Surrogate-model predictions

estimated HSE06 run on SiC, interstitial N atom with charge +1, 4H finished: migration barrier = 2.62 eV
ML-r2SCAN run on ZrO2, Ti in interstitial configuration, q = +4, tetragonal finished: long-range migration barrier = 2.48 eV